formula, space group, case, theory, remark, result
amorphous Zn83In17 oxide, -, -, ML-r2SCAN, a learned potential made the glass, static dielectric constant 13.0
Lu2ZrWIr4, R-3m, -, ML-r2SCAN, -, shear modulus 56 GPa
AcInO3, Pnma, -, ML-r2SCANh, -, total (electronic + ionic) dielectric constant 22.1
"cubic KHgF₃(100) covered by monoclinic tantalum pentoxide (100), coincidence cell 2", -, -, ML-r2SCAN+rVV10 with HSE06 band edges, -, VBO (film − the substrate) -0.18 eV
GaAs0.625P0.375/GaAs0.3125P0.6875 on AlP0.875Sb0.125(001), -, -, ML-HSE06 + SOC, this method failed a lab check, VBO (first layer − the second layer) 0.14 eV
YMnFeO4, P2/m, -, ML-r2SCAN, without LO-TO splitting, top zone-centre optical mode 640 cm-1
Zn₇Ca₇AsP₈, "C2, #5", "vacancy-mediated Ca self-diffusion, ion charge: 2, path: the easiest", ML-r2SCAN+rVV10 on a learned potential's paths, -, migration energy 1.11 eV
Nb impurity in Ni at T = 800 K, -, -, ML-r2SCAN, -, grain-boundary segregation free energy ΔG_seg -0.60 eV